At the ML-r2SCAN+rVV10 level, silicon aluminum oxynitride glass (Si0.64Al0.36O0.854N0.644) (remark: a learned potential made the glass) shows a modulus of elasticity in tension of 165 GPa. At the ML-r2SCAN+rVV10 level, C0.83Ta0.1N0.07 glass (2.732 g/cc) (remark: a learned potential made the glass) shows a modulus of elasticity in tension of 412 GPa. According to ML-r2SCAN+rVV10, Si0.67Ge0.23Ca0.1Ox glass (remark: a learned potential made the glass) has a modulus of elasticity in tension of 61 GPa. At the ML-r2SCAN+rVV10 level, Te0.65Zn0.35Ox glass (remark: a learned potential made the glass) shows a modulus of elasticity in tension of 48.3 GPa. At the ML-r2SCAN+rVV10 level, amorphous Cu83Hf14Zr3 oxide (remark: a learned potential made the glass) shows a modulus of elasticity in tension of 88 GPa. According to ML-r2SCAN+rVV10, amorphous Zn49In34Si11Ga6 oxide (remark: a learned potential made the glass) has a modulus of elasticity in tension of 96 GPa. According to ML-r2SCAN, glassy Fe0.68Ge0.27C0.05 (remark: a learned potential made the glass; the modulus is about 15% above a fully relaxed glass's) has a modulus of elasticity in tension of 120 GPa. According to ML-r2SCAN+rVV10, Te0.42Se0.28Ga0.16Ge0.14 glass (remark: a learned potential made the glass) has a modulus of elasticity in tension of 22.9 GPa. At the ML-r2SCAN level, glassy Ni0.45Ta0.3B0.19P0.06 (remark: a learned potential made the glass; the modulus is about 15% above a fully relaxed glass's) shows a modulus of elasticity in tension of 180 GPa. At the ML-r2SCAN level, glassy Zr0.63B0.28Co0.09 (remark: a learned potential made the glass; the modulus is about 15% above a fully relaxed glass's) shows a modulus of elasticity in tension of 108 GPa. According to ML-r2SCAN+rVV10, amorphous Si76Al24 oxynitride with 20% N (remark: a learned potential made the glass) has a modulus of elasticity in tension of 110 GPa. At the ML-r2SCAN+rVV10 level, Ca0.4Si0.32Sr0.28Ox glass (remark: a learned potential made the glass) shows a modulus of elasticity in tension of 67 GPa. According to ML-r2SCAN+rVV10, Ge0.81Nb0.12B0.07Ox glass (remark: a learned potential made the glass) has a modulus of elasticity in tension of 43.4 GPa. According to ML-r2SCAN+rVV10, Hf0.69Mg0.15Nb0.11Al0.05Ox glass (remark: a learned potential made the glass) has a modulus of elasticity in tension of 140 GPa. According to ML-r2SCAN+rVV10, C0.63B0.19N0.18 glass (1.874 g/cc) (remark: a learned potential made the glass) has a modulus of elasticity in tension of 176 GPa. At the ML-r2SCAN+rVV10 level, amorphous Bi84Al11Co5 oxide (remark: a learned potential made the glass) shows a modulus of elasticity in tension of 45.2 GPa. At the ML-r2SCAN level, glassy Zr0.52Y0.48 (remark: a learned potential made the glass; the modulus is about 15% above a fully relaxed glass's) shows a modulus of elasticity in tension of 47.2 GPa. According to ML-r2SCAN+rVV10, Ta0.7Zr0.16Al0.14Ox glass (remark: a learned potential made the glass) has a modulus of elasticity in tension of 99 GPa. At the ML-r2SCAN level, glassy Fe0.56B0.28Hf0.16 (remark: a learned potential made the glass; the modulus is about 15% above a fully relaxed glass's) shows a modulus of elasticity in tension of 173 GPa. At the ML-r2SCAN+rVV10 level, amorphous Si60La29Hf11 oxide (remark: a learned potential made the glass) shows a modulus of elasticity in tension of 76 GPa. According to ML-r2SCAN+rVV10, amorphous W72Si16Ti12 oxide (remark: a learned potential made the glass) has a modulus of elasticity in tension of 41.9 GPa. According to ML-r2SCAN+rVV10, Ge0.91Ag0.09 glass (remark: a learned potential made the glass) has a modulus of elasticity in tension of 74 GPa. According to ML-r2SCAN+rVV10, YLaAlOx glass (Y:La:Al = 66:25:9) (remark: a learned potential made the glass) has a modulus of elasticity in tension of 101 GPa. At the ML-r2SCAN level, glassy Fe0.46B0.31Zr0.23 (remark: a learned potential made the glass; the modulus is about 15% above a fully relaxed glass's) shows a modulus of elasticity in tension of 159 GPa.